Calculated results with some random noise added

{"compound": "m-HfO₂", "system": "complex of a zirconium atom occupying a hafnium lattice site and lithium at an interstitial site", "method": "approximate HSE06", "remark": "some electrons of Zr_Hf–Li_i(0) may be the host's own; some electrons of Zr_Hf–Li_i(-1) may be the host's own", "(0/1-) level's depth below the conduction band minimum [eV]": 0.35}